hexagonal CdSe(10$\bar{1}$0)/orthorhombic AlGaN$_2$(100) [wurtzite (11-20)] junction / ML-r²SCAN+rVV10 (remark: this method failed a lab check) / work of separation: 0.82 J/m²
Fm-3m Co(100) on I4/mmm In(101) / ML-r²SCAN+rVV10 (remark: this method failed a lab check) / work of separation: 2.52 J/m²
monoclinic MgGeO$_3$(110)/orthorhombic Sb$_2$S$_3$(100) junction / ML-r²SCAN+rVV10 (remark: this method failed a lab check) / work of separation: 0.38 J/m²
tetragonal Si$_3$Ge(110) [diamond structure (100)]/tetragonal AgGaS$_2$(101) junction / ML-r²SCAN+rVV10 (remark: this method failed a lab check) / work of separation: 1.39 J/m²
monoclinic CuAl(001)/cubic KZnF$_3$(110) junction / ML-r²SCAN+rVV10 (remark: this method failed a lab check) / work of separation: 1.07 J/m²
Immm Sr2PdO3(001) on P63mc CdS(0001)A / ML-r²SCAN+rVV10 (remark: this method failed a lab check) / work of separation: 0.82 J/m²
cubic FeSi(100)/orthorhombic TiSi(110) junction / ML-r²SCAN+rVV10 (remark: this method failed a lab check) / work of separation: 3.57 J/m²
cubic ZnAl$_2$O$_4$(100)/cubic SrTiO$_3$(100) junction / ML-r²SCAN+rVV10 (remark: this method failed a lab check) / work of separation: 2.30 J/m²
I4/mmm HfH2(112) on Pnma CaZrO3(001), fit 3 / ML-r²SCAN+rVV10 (remark: this method failed a lab check) / work of separation: 1.96 J/m²
wurtzite-stannite Cu$_2$MgSiS$_4$(010)/fcc Ni(100) junction / ML-r²SCAN+rVV10 (remark: this method failed a lab check) / work of separation: 2.06 J/m²
P3121 Se(10-10) on P63/mmc Hf(10-11) / ML-r²SCAN+rVV10 (remark: this method failed a lab check) / work of separation: 4.33 J/m²
rock-salt NbN(100)/hexagonal NbN(10$\bar{1}$0) junction, coincidence cell 2 / ML-r²SCAN+rVV10 (remark: this method failed a lab check) / work of separation: 2.65 J/m²
cubic SrZrO$_3$(110)/rhombohedral MoS$_2$(0001) junction / ML-r²SCAN+rVV10 (remark: this method failed a lab check) / work of separation: 0.37 J/m²
body-centered cubic Na(100)/hexagonal Ru(10$\bar{1}$0) junction / ML-r²SCAN+rVV10 (remark: this method failed a lab check) / work of separation: 1.62 J/m²
tetragonal BaO$_2$(110)/hexagonal LaZn$_5$(0001) junction / ML-r²SCAN+rVV10 (remark: this method failed a lab check) / work of separation: 2.19 J/m²
hexagonal LaGa$_2$(10$\bar{1}$1)/cubic RbBr(100) junction / ML-r²SCAN+rVV10 (remark: this method failed a lab check) / work of separation: 0.42 J/m²
InSe(0001) (P6$_3$/mmc)/tetragonal Sr$_2$TiO$_4$(001) junction / ML-r²SCAN+rVV10 (remark: this method failed a lab check) / work of separation: 0.32 J/m²
pyrite CuS$_2$(100)/orthorhombic FeB(210) junction / ML-r²SCAN+rVV10 (remark: this method failed a lab check) / work of separation: 1.51 J/m²
orthorhombic Rb$_2$S$_3$(110)/orthorhombic KAuO$_2$(010) junction / ML-r²SCAN+rVV10 (remark: this method failed a lab check) / work of separation: 0.36 J/m²
tetragonal Ti$_5$Se$_4$(100)/cubic perovskite KTaO$_3$(100) junction / ML-r²SCAN+rVV10 (remark: this method failed a lab check) / work of separation: 0.61 J/m²
MAX-phase Zr$_2$InN(0001)/hexagonal Sr(0001) junction / ML-r²SCAN+rVV10 (remark: this method failed a lab check) / work of separation: 1.95 J/m²
B2 NdZn(100)/rhombohedral MoS$_2$(0001) junction / ML-r²SCAN+rVV10 (remark: this method failed a lab check) / work of separation: 1.63 J/m²
rhombohedral B(01$\bar{1}$2)/trigonal Te(10$\bar{1}$0) junction / ML-r²SCAN+rVV10 (remark: this method failed a lab check) / work of separation: 1.98 J/m²
D03 Fe$_3$Si(100)/cubic BAs(111)B junction / ML-r²SCAN+rVV10 (remark: this method failed a lab check) / work of separation: 3.35 J/m²
Fm-3m NiSi2(110) on Pm-3m BaZrO3(100) / ML-r²SCAN+rVV10 (remark: this method failed a lab check) / work of separation: 1.00 J/m²
hexagonal ZrB$_2$(10$\bar{1}$1)/hexagonal YCu$_5$(0001) junction / ML-r²SCAN+rVV10 (remark: this method failed a lab check) / work of separation: 3.37 J/m²
rhombohedral Ba$_2$NF(10$\bar{1}$4)/monoclinic La$_2$Si$_2$O$_7$(001) junction, coincidence cell 2 / ML-r²SCAN+rVV10 (remark: this method failed a lab check) / work of separation: 1.04 J/m²
hexagonal PtSn(10$\bar{1}$0)/cubic Nb$_3$Ge(100) junction / ML-r²SCAN+rVV10 (remark: this method failed a lab check) / work of separation: 2.95 J/m²
orthorhombic Zn$_2$SnO$_4$(010) [spinel (110)]/cubic SnF$_3$(100) junction / ML-r²SCAN+rVV10 (remark: this method failed a lab check) / work of separation: 1.20 J/m²
PuBr3-type DyCl$_3$(001)/cubic BeSe(110) junction / ML-r²SCAN+rVV10 (remark: this method failed a lab check) / work of separation: 0.15 J/m²
cubic TmMg(100)/rhombohedral PdCoO$_2$(0001) junction / ML-r²SCAN+rVV10 (remark: this method failed a lab check) / work of separation: 6.12 J/m²
P-62m Pt2Ge(10-10) on Pnnm FeS2(010) / ML-r²SCAN+rVV10 (remark: this method failed a lab check) / work of separation: 1.75 J/m²